ML-r2SCAN gives monoclinic Al4 Ca1 Ga2 O10 in Pm a hole effective mass of 4.2 m0.

ML-r2SCAN with HSE06 band edges predicts that Fe on the Ti site in monoclinic O6 Se2 Ti1 in P2₁/c (Δμ at the growth limit of lowest defect ΔHf) (remark: further charges may be stable) has a defect formation energy at mid-gap of 0.49 eV.

ML-r2SCAN+rVV10 gives a-GaS (atomic ratio Ga:S = 64:36) (remark: a learned potential made the glass) a density (d) of 4.31 g/cm³.

ML-r2SCAN+U predicts that orthorhombic Ba6 Mg2 Mn4 O21 Po3 in Cmc2₁ has a CBM effective mass of 5.2 m0.